According to ML-HSE06, Si replacing Al (Si$_{Al}$) in ordered Ga$_{0.25}$Al$_{0.75}$Sb (space group P-43m, No. 215) (remark: further charges may be stable) has an E(+/0) - E$_{VBM}$ of 1.1 eV.

According to ML-r2SCAN+rVV10, the Si-ended CoSi(111)–Ni(111) interface (remark: this method failed a lab check) has a work of separation of 4.0 J/m^2.